Estimates, from a fitted model

Columns: ML-estimated E_g [electron volts]; ML-estimated incompressibility [gigapascals]
Al1.99Ga0.01O3 is 8.8 251
Cs2SnI5.85Cl0.15 (Fm-3m, cubic) is 1.3 10.5
Nd0.5La0.5NO4 is 4.8 76
AsO3Sn is 3.3 34.3
In2N4Sr3 is 1.5 86
Gd3I3O6W is 2.6 61
Zn0.1Al0.95Sb0.9Te0.05 is 1.5 56
Tl0.9In0.94Sn0.06Se2 is 1.5 24.6
KZr6NCl15 is 1.3 26.2
B3NaP2Se10 (I41/a, tetragonal) is 2.5 19.1
AgAlHg2S4 is 1.7 58
LiS4SbZn (I-4, tetragonal) is 2.5 29.6
Cd0.2Ga0.8Sb0.6Te0.4 is 0.9 52
Cu3LaS3 is 1.6 74
Rb2Pb0.95Ga0.05I5.95 is 1.6 11.3
PS4Sc is 2.5 27.6
CdBr1.85Cl0.15 is 4.6 21.6
Se2SiSr2Te2 is 1.9 34.3
Hf2P5Rb3S18 is 2.8 17.7
Na0.4K0.6AsSe2 is 1.9 17.5
Bi1.6Sb0.4Te2Se is 0.24 41.9
Cl9K3Sc2 is 4.9 19.3
ZnTe2MoO7 is 3.4 47.5
As2Cs2S6Si (P-3, trigonal) is 2.5 14.6
Cs2AgBi(ICl2)2 is 2.4 23.9
Pr1.95Nd0.05ZnS4 is 2.5 69
N0.2O0.8 is 4.2 8.4
Cs3Sb1.56Bi0.44Cl9 is 2.8 14.1
Sr1.95Ca0.05CdTeO6 is 3.9 130
Ba3Ga4O10Sn is 4.1 80
CdNa2Se4Si is 2.7 31.3
Bi2SbTe4 is 0.16 37.4